ML-r²SCAN predicts that Ni2YZn (space group P1) has a root-mean-square Fermi velocity of 3.32 ×10⁵ m/s.
ML-r²SCAN predicts that InNi2Sr (space group Fm-3m) has a root-mean-square Fermi velocity of 4.91 ×10⁵ m/s.
ML-r²SCAN gives VW2 (space group I4/mmm) a root-mean-square Fermi velocity of 7.81 ×10⁵ m/s.
ML-r²SCAN predicts that CuRh2Zr3 (space group P4/mmm) has a root-mean-square Fermi velocity of 4.31 ×10⁵ m/s.